Learned estimates of DFT results for possibly hypothetical materials (not simulated directly)

KV3O7(021) slab [Pmmn] / ML-DFT-r2SCAN / height of occupied surface states above the valence-band maximum (VBM): 0.367 eV
RbYSe2 [R-3m] / ML-r²SCAN+rVV10 and r²SCAN / polaron binding energy for electrons: 53 meV
KZnF3 (100)/rhombohedral Ga2O3 (0001) junction / ML-r²SCAN+rVV10 / potential step due to the interface dipole: -0.10 eV
La3AgGeSe7 [P63] / ML-r²SCAN+rVV10 / predicted smallest direct gap including spin–orbit coupling (SOC): 1.75 eV
Cs3Sn4ZnF12 [Immm] / ML-DFT-HSE06 / predicted E_g (with SOC): 2.58 eV
ZnMnIn4Se8 [Cm] / ML-r²SCAN+rVV10 / Debye temperature Θ_D based on the mean phonon frequency ⟨ω⟩: 263 K
MgCd2(TaO4)2 [P-1] / ML-r²SCAN shifted to the HSE06 gap / photon energy hν at the 10 per micron onset of direct absorption: 5.63 eV
LaAl3Zn3Cu6Pd [P6/mmm] / ML-DFT-r2SCAN / bulk modulus −V(∂P/∂V): 117 GPa